Learned estimates of DFT results for known or invented materials

1. NiMg3Sb (space group P-3m1, No. 164): ML-r2SCAN+rVV10 bulk modulus B 56 GPa
2. W4Ti2N3Cl4F2 (space group C2/m, No. 12), (001) surface plane: ML-r2SCAN+D4 work function Φ 4.69 eV
3. monolayer phosphorene on Ti2CCl2: ML-r2SCAN+rVV10 unrelaxed work of adhesion 0.26 J m⁻²
4. Ag4Be13Ba13Te28 (space group Cc, No. 9), temperature: 300: ML-r2SCAN+rVV10 isotopically pure average lattice thermal conductivity at 300 K (r2SCAN, BTE) 0.46 W/m·K
5. CaSr4O5 (space group I4/m, No. 87), point defect Li_Ca: ML-r2SCAN with HSE06 band edges (remark: further charges may be stable) (0/-1) level relative to the valence band maximum 0.87 eV
6. Gd2Hf2O7 (space group Pmm2): ML-r²SCAN hole eff. mass 2.44 m₀
7. Li(110) on OsB2(110) (ruthenium diboride structure): ML-r2SCAN+rVV10 (remark: this method failed a lab check) work of separation (WoS) 2.85 J m⁻²
8. a-SiBOxNy (Si:B = 54:46, O:N = 58:42): ML-r2SCAN+rVV10 (remark: a learned potential made the glass) elastic modulus (E) 97 GPa
9. ScSr2O3I (space group P4/nmm, No. 129), (100) surface plane: ML-r²SCAN surface energy γ 0.73 J m⁻²
10. BeGa2GeN4 (space group R3m): ML-r²SCAN electronic contribution to the dielectric constant from r2SCAN 5.47
11. Al, dilute solid solution of germanium: ML-r²SCAN solution energy referenced to the solute's elemental chemical potential 0.68 eV
12. K3SbS3 (space group P213, No. 198): an ML model of an optimally tuned hybrid with spin-orbit coupling estimated energy band gap 4.46 eV
13. AuNiSb (space group F-43m, No. 216), (110) surface plane: ML-r²SCAN surface energy γ 0.80 J m⁻²
14. NaNH2 (space group Pnma): ML-r2SCAN+rVV10 electron band mass 0.46 m₀
15. Ra2InNbO6 (space group Fm-3m), O vacancy: ML-r2SCAN with HSE06 band edges (remark: further charges may be stable) (0/-1) level relative to the valence band maximum 4.23 eV
16. Zr15YO12N13 (space group R3, No. 146): ML-r²SCAN (remark: without LO-TO splitting) highest-frequency Γ mode without LO–TO splitting 766 cm^-1
17. Ni2LiS4 (space group Fd-3m, No. 227): ML-r²SCAN estimated energy band gap 0.00 eV
18. crystalline Hf3YN4 gate on a-HfO2: ML-r²SCAN (remark: a learned potential made the glass) unrelaxed W_sep 2.62 J m⁻²
19. Al2Nb4CN (space group P-3m1, No. 164), (11-22) surface plane: ML-PBEsol surface energy γ 2.42 J m⁻²
20. ZnAg3Ba3 (space group C2/m, No. 12): ML-r²SCAN room-temperature resistivity 80 micro-ohm cm
21. Ni6BP2 (space group P-6): ML-r²SCAN bulk modulus B 224 GPa
22. interface of CaSn0.5Ti0.5O3 with PbZr0.25Ti0.75O3 (substrate: PrScO3(001)): an ML model of a dielectric-dependent hybrid + SOC (remark: this method failed a lab check) CBO (second layer − the first layer) -1.04 eV
23. Ta dissolved in Ni at 650 K: ML-r²SCAN free energy of solute segregation to grain boundaries -0.51 eV
24. LaS(100)/Ba2BiSbO6(11-20): ML-r2SCAN+rVV10 (remark: this method failed a lab check) work of interfacial separation 1.87 J m⁻²
25. Rh2V (space group Cmcm, No. 63), (011) surface plane: an ML model of the study of adsorption in HSE06+D4 (starting from r2SCAN's structures) N adsorption energy (HSE06+D4) -1.59 eV
26. Tl2O3 (space group C2/m, No. 12): ML-r²SCAN isotopically pure average lattice thermal conductivity at 300 K (r2SCAN, BTE) 3.3 W/m·K
27. C13H14N4O3S (space group Pca21, No. 29): ML-r2SCAN+rVV10 estimated energy band gap 2.69 eV
28. TaLuO4 (space group Cmc21, No. 36), neutral point defect v_Ta, Ta-rich: ML-r²SCAN formation energy E_f 15.73 eV
29. Nd2(Ni2O4)(HVO3)2·4H2O (space group P-1, No. 2): ML-r²SCAN electron band mass 14.3 m₀
30. Mg2S2O4 (space group Pna21, No. 33): ML-r2SCAN+rVV10 hole eff. mass 3.7 m₀
31. MgSr2BaSi2O8 (space group P-3m1, No. 164), point defect H_i, in the growth that favours it most: ML-r2SCAN with HSE06 band edges (remark: further charges may be stable) defect formation energy E^f for a mid-gap Fermi level 1.54 eV
32. a-SiHfAlOxNy (Si:Hf:Al = 45:45:10, O:N = 74:26): ML-r2SCAN+rVV10 (remark: a learned potential made the glass) formation energy -2.76 eV atom⁻¹